Properties predicted by machine learning for possibly hypothetical materials (not first-principles results)

According to ML-HSE06+SOC, GaP1−xSbx (x = 0.4375)/ZnxMg1−xSe (x = 0.875) on a (001) GaAs substrate (remark: this method failed a lab check) has a ΔEv (GaP0.5625Sb0.4375 relative to Zn0.875Mg0.125Se) of 1.34 eV.
According to ML-r2SCAN+rVV10, Sb (0001) deposited on Hf-terminated SrHfO3 (010) (remark: this method failed a lab check) has a work of separation of 0.43 J m-2.